Estimated by a model fitted to DFT

| Compound | Method | Remark | Separation work [J m-2] |
|---|---|---|---|
| Fm-3m LaSe(100) on Fm-3m MgO(100) | ML-predicted r2SCAN+rVV10 | this method failed a lab check: work of separation | 0.5 |
| film of Ho(10-10) on trigonal La2O3(01-11) | ML-predicted r2SCAN+rVV10 | this method failed a lab check: work of separation | 1.5 |
| I4/mmm NbPd3(101) on Im-3m K(110) | ML-predicted r2SCAN+rVV10 | - | 1.5 |
| film of TbZn(111) on HoTe(100) | ML-predicted r2SCAN+rVV10 | - | 1.6 |
| film of FePt(001) on Hf5Ge3(10-11) | ML-predicted r2SCAN+rVV10 | - | 4.3 |
| film of TlInSe2(110) on SnO2(110) | ML-predicted r2SCAN+rVV10 | - | 0.7 |
| P63/mmc Zr2InN(0001) on Pm-3m ZrRu(110) | ML-predicted r2SCAN+rVV10 | - | 3.9 |
| film of Mo3B2(100) on Ag3Sn(100) | ML-predicted r2SCAN+rVV10 | - | 2.7 |